Estimates, from a fitted model

For each compound: ML-estimated atomic volume [Å³]; ML-estimated highest zone-center phonon frequency [cm⁻¹]
CdAu$_2$ = 17.84 141
Sc$_{0.25}$Eu$_{0.75}$Fe$_4$Al$_8$ = 15.06 415
Mn$_3$BaCl$_8$O$_{26}$ = 15.02 1120
Hg$_4$S$_3$ = 24.4 331
Sr$_2$BHN$_2$ = 16.26 2663
EuBiH$_5$CO$_7$ = 10.86 2807
W$_2$Rb$_3$Br$_9$ = 31.6 233
CsPdBr3 = 33.0 238
Mn$_3$Cr$_4$O$_{15}$Si$_3$ = 10.45 941
YSiBO$_5$ = 10.48 1204
CdCsSbS$_3$ = 29.3 346
MnRb$_2$H$_8$S$_2$O$_{12}$ = 11.92 2935
BaK$_2$B$_4$O$_8$ = 13.79 1473
PC4S4N3.8O0.2Cl2F6 (space group C2/c) = 17.48 2021
Zr3Cr4 = 16.58 294
Fe$_3$Nb$_3$KH$_4$O$_{12}$F$_2$ = 11.78 1921